ML estimates for possibly hypothetical materials:

## HgC4N2H4Br2 (1 1 2) surface (Imma, orthorhombic), from the bulk band edges
ML-HSE06 hybrid DFT results
ionisation energy: 7.1 eV

## SrCa(TiO3)2 (P21/m), (100) surface, from the bulk band edges
ML-HSE06 hybrid DFT results
ionisation energy: 7.2 eV